formula	symmetry	system	method	migration energy barrier [eV]
GeZr3O8	No. 121	oxygen vacancy diffusion, ion charge: -2, path: the easiest	ML-HSE06 on a learned potential's paths	0.61
Sr2V2O7	P-1	Sr migration by the vacancy mechanism, charge: 2, path: the easiest	ML-r2SCAN on a learned potential's paths	1.43
Mg3Zn3PtO8	No. 225	oxygen vacancy diffusion, ion charge: -2, path: the easiest	ML-HSE06 on a learned potential's paths	1.53
LaIn2	No. 141	indium vacancy diffusion, path: the easiest	ML-r2SCAN on a learned potential's paths	0.41
Ge2O	No. 164	oxygen interstitial migration, path: the easiest	ML-r2SCAN on a learned potential's paths	0.70
Al2AsN	No. 115	aluminum vacancy diffusion, ion charge: 3, path: the easiest	ML-HSE06 on a learned potential's paths	1.62
Ca3GeS	No. 74	calcium interstitial migration, ion charge: 2, path: the easiest	ML-r2SCAN on a learned potential's paths	0.17
NaTa3O8	No. 15	sodium vacancy diffusion, ion charge: 1, path: the easiest	ML-HSE06 on a learned potential's paths	1.47
Mg3Sc2Sb4Te8S4	No. 44	magnesium vacancy diffusion, ion charge: 1, path: the easiest	ML-r2SCAN+rVV10 on a learned potential's paths	0.88
Li2InGaS4	I-4	Li migration by the vacancy mechanism, charge: 2, path: the easiest	ML-HSE06 on a learned potential's paths	0.83
Ra4Mn3O10	No. 64	oxygen vacancy diffusion, ion charge: -2, path: the easiest	ML-r2SCAN+U on a learned potential's paths	0.68
Sr2Ta6O15(TeO3)2	No. 12	strontium interstitial migration, ion charge: 2, path: the easiest	ML-r2SCAN on a learned potential's paths	4.09
Ho2MgTiO6	No. 14	holmium vacancy diffusion, ion charge: 2, path: the easiest	ML-r2SCAN on a learned potential's paths	3.17
CNGS (CNGS)	-	calcium interstitial migration, ion charge: 2, path: the easiest	ML-HSE06 on a learned potential's paths	0.34
Gd5Ge3O	P63/mcm	O migration by the interstitial mechanism, path: the easiest	ML-r2SCAN on a learned potential's paths	0.66
Ag2BeSiSe2S2	C2	Ag migration by the interstitial mechanism, charge: 1, path: the easiest	ML-HSE06 on a learned potential's paths	0.11
lead metavanadate	No. 1	lead vacancy diffusion, ion charge: 2, path: the easiest	ML-HSE06 on a learned potential's paths	1.64
RbTe2O6	No. 227	oxygen vacancy diffusion, path: the easiest	ML-r2SCAN on a learned potential's paths	0.98
Zn2InGaO5	No. 160	indium vacancy diffusion, ion charge: 2, path: the easiest	ML-r2SCAN on a learned potential's paths	1.76
Gd2MgO4	P63/mmc	Gd migration by the vacancy mechanism, charge: 2, path: the easiest	ML-HSE06 on a learned potential's paths	2.09
ordered Sn0.75Si0.25	No. 115	tin interstitial migration, path: the easiest	ML-r2SCAN on a learned potential's paths	0.37
LaY3S6	No. 11	sulfur interstitial migration, path: the easiest	ML-r2SCAN+rVV10 on a learned potential's paths	0.58
CoAgMoO5	No. 3	oxygen vacancy diffusion, ion charge: -2, path: the easiest	ML-r2SCAN on a learned potential's paths	0.65
BaZn4Se5	No. 119	zinc vacancy diffusion, ion charge: 2, path: the easiest	ML-HSE06 on a learned potential's paths	1.05